Output of a DFT surrogate for materials that may not exist (not first-principles results)

When CaIn<sub>2</sub>Sn<sub>3</sub>Ge<sub>21</sub>P<sub>50</sub> (C2/m, no. 12) (at 300 kelvin) is calculated with ML-r²SCAN, the median mean free path of heat carriers is 42 nm. We ran ML-r²SCAN on amorphous Co58Al28Fe14 (remark: a learned potential made the glass) and found that its mean coordination number is 12.6. When P42/mnm ZnF2(100) on Fm-3m PbS(100) is calculated with ML-r2SCAN+rVV10, the interface dipole is 0.88 eV. When BaMn<sub>2</sub>OTe<sub>2</sub> (Imm2, no. 44) is calculated with ML-r²SCAN, the atomic volume is 26.8 A^3/atom. We ran ML-r²SCAN on Y<sub>3</sub>Co<sub>13</sub>B<sub>2</sub> (P6/mmm, no. 191) and found that its density of states at the Fermi energy is 0.87 per eV per atom. We ran ML-r²SCAN on ZnV3B8 (P6/mmm) and found that its minimum Drude plasma frequency over polarization directions is 2.85 eV. When K5OBrI2 (R3m) is calculated with ML-r2SCAN with spin–orbit coupling, the conduction-band spin-splitting coefficient α is 0.0768 eV Å. When InTiO3 (P-31m) is calculated with ML-r²SCAN, the ρ is 5.02 g/cm^3. We ran ML-r2SCAN with spin–orbit coupling on MgP2 (P41212) and found that its r²SCAN energy gap with spin-orbit interaction is 1.69 eV. When SiTeS (P2<sub>1</sub>2<sub>1</sub>2, no. 18) is calculated with ML-r²SCAN, the vibrational Helmholtz free energy at 50 K is 41.9 meV per atom. When ZnCu<sub>3</sub>HgAu<sub>7</sub> (P-31m, no. 162) is calculated with ML-r²SCAN, the v<sub>l</sub> is 3.14 km s⁻¹. When DyPtB<sub>4</sub> (I4/mmm, no. 139) is calculated with ML-r²SCAN, the abs. cross section per particle volume (small sphere in water, 700–1350 nm) is 6.25 μm²/μm³.